monoclinic double perovskite NbO<sub>6</sub>Sr<sub>2</sub>Y, evaluated at temperature T = 300 K; ML-r2SCAN; percentage of the inverse lifetime of heat-carrying phonons due to four-phonon collisions: 11.7
rhombohedral Cd<sub>2</sub>Cr<sub>3</sub>GaTe<sub>8</sub> (space group R-3m), evaluated at temperature T = 300 K; ML-r²SCAN+rVV10; percentage of the inverse lifetime of heat-carrying phonons due to four-phonon collisions: 8.6
rhombohedral Cl<sub>6</sub>Co<sub>4</sub>O (space group R3m), evaluated at temperature T = 300 K; ML-r²SCAN+rVV10; percentage of the inverse lifetime of heat-carrying phonons due to four-phonon collisions: 9.7
Ba3Mn2V4O14Cl2 (space group C2/m), at 300 K; ML-r²SCAN+U; percentage of the inverse lifetime of heat-carrying phonons due to four-phonon collisions: 14.3
tetragonal Al<sub>2</sub>AsP (space group P-4m2), evaluated at temperature T = 300 K; ML-r²SCAN+rVV10; percentage of the inverse lifetime of heat-carrying phonons due to four-phonon collisions: 8.0
Li2Mo2O7 (space group Cmce), at 300 K; ML-r2SCAN; percentage of the inverse lifetime of heat-carrying phonons due to four-phonon collisions: 17.5
orthorhombic Al<sub>5</sub>N<sub>3</sub>O<sub>3</sub> (space group Pmm2), evaluated at temperature T = 300 K; ML-r2SCAN; percentage of the inverse lifetime of heat-carrying phonons due to four-phonon collisions: 4.74
orthorhombic Cr<sub>2</sub>MnO<sub>4</sub> (space group Pnma), evaluated at temperature T = 300 K; ML-r²SCAN+U; percentage of the inverse lifetime of heat-carrying phonons due to four-phonon collisions: 10.0